Estimates, from a fitted model

Columns: ML-estimated lattice thermal conductivity [W/mK]; ML-estimated Debye temperature [K]; ML-estimated mean atomic volume [Å³]; ML-estimated highest phonon frequency [cm-1]
NiIn3: 1.31 242 20.6 210
Bi2Cd2Yb: 1.64 142 29.5 130
Ba0.92Fe4Sb11.99As0.05: 1.92 295 22.9 250
PtErSb: 3.08 256 22.9 160
Ag1.99Te0.95O0.05: 0.202 147 22.5 200
Ta0.81Co0.98Mn0.02Sb (F-43m): 2.91 315 17.68 280
ZnAgSb: 1.01 190 20.9 150
NiErGe: 3.74 311 17.21 250
Fe3Sn3S7: 2.86 257 20.1 350
SiBi4Se7: 0.74 174 27.2 290
Nb0.86Ir0.5Co0.5Sb: 3.57 308 18.63 260
CuVS2: 2.55 325 15.61 410
In0.1Ga0.9P: 40.5 420 20.8 380
CuI2KS4: 0.89 161 29.0 440
La4Si4Ru: 3.09 294 23.7 360
KCoS2: 5.5 286 22.2 410
Ga2Zn2Yb: 4.02 272 18.92 220
Ga2SrP2: 7.1 360 22.4 340
CrSn2Se: 1.60 210 22.3 220
BeSiAs2: 78 457 18.75 550
Cu0.3Ag0.7InTe2: 1.48 169 31.7 180
Na2CaSe2: 3.22 287 25.4 210
Cu2MnRb3F8: 1.60 302 15.08 500
Ca0.98Co0.08Fe3.92Sb12.08: 1.59 293 22.4 260
Mg3Sb1.5Bi0.098P0.392Te0.01: 0.92 240 25.0 290
LuNi0.76Co0.24Sb: 3.90 303 20.1 210